Within ML-DFT (r2SCAN), TbAl3(BO3)4 [R32] is found to have a mean electron effective mass of 3 electron masses.
Within ML-DFT (r2SCAN), NaLa4GaSe2O16 [P-1] is found to have a mean electron effective mass of 1.2 electron masses.
Within ML-r2SCAN+rVV10, C12H10NaF3Se5 [C2] is found to have a mean electron effective mass of 3 electron masses.
Ni2Al6O11 [P-3] was studied in ML-r2SCAN+U, where its mean electron effective mass equals 21 electron masses.
Within ML-DFT (r2SCAN), Ba4CaPu3TeO14 [Im-3m] is found to have a mean electron effective mass of 9 electron masses.
Within ML-DFT (r2SCAN), C4H7N3O5S [C2] is found to have a mean electron effective mass of 7 electron masses.
Pb3Mn(PO4)4 [Pm] was studied in ML-r2SCAN+U, where its mean electron effective mass equals 3 electron masses.
C13H15ClMoO3 [P-1] was studied in ML-r2SCAN+rVV10, where its mean electron effective mass equals 15 electron masses.
Within ML-r2SCAN+U+rVV10, MnVF7 [C2/m] is found to have a mean electron effective mass of 10 electron masses.
Within ML-DFT (r2SCAN), KNa2PO4 [P63mc] is found to have a mean electron effective mass of 0.5 electron masses.
Within ML-DFT (r2SCAN), KNaGdScS4 [P21/c] is found to have a mean electron effective mass of 0.9 electron masses.
Within ML-r2SCAN+rVV10, C6H11Cl5OZr [P-1] is found to have a mean electron effective mass of 20 electron masses.
Within ML-DFT (r2SCAN), Ga3Al2N5 [P21] is found to have a mean electron effective mass of 0.25 electron masses.
C5H9Al3FN2S12P3 [P-1] was studied in ML-r2SCAN+rVV10, where its mean electron effective mass equals 5 electron masses.
C8H16N2O8S2 [P-1] was studied in ML-r2SCAN+rVV10, where its mean electron effective mass equals 6 electron masses.
Tl4Si5O12 [C2/c] was studied in ML-DFT (r2SCAN), where its mean electron effective mass equals 1.0 electron masses.
CuMnV2O7 [C2] was studied in ML-r2SCAN+U, where its mean electron effective mass equals 4 electron masses.
Within ML-r2SCAN+rVV10, Sr3Cu2O4I2 [I4/mmm] is found to have a mean electron effective mass of 1.0 electron masses.
Co4(NH3)(CN2)2 [I212121] was studied in ML-DFT (r2SCAN), where its mean electron effective mass equals 2.7 electron masses.
Sr2CaSi3B6O18 [Pc] was studied in ML-HSE06 with spin-orbit coupling where it matters, over all directions, where its mean electron effective mass equals 0.6 electron masses.
PbGeI4 [C2/m] was studied in ML-r2SCAN+rVV10, where its mean electron effective mass equals 0.4 electron masses.
Within ML-r2SCAN+rVV10, CsNa2BS3 [Pmmn] is found to have a mean electron effective mass of 1.6 electron masses.
Ca2SnP2 [P21/c] was studied in ML-r2SCAN+rVV10, where its mean electron effective mass equals 0.5 electron masses.
LaNd2AlNiS7 [P-3m1] was studied in ML-DFT (r2SCAN), where its mean electron effective mass equals 2.3 electron masses.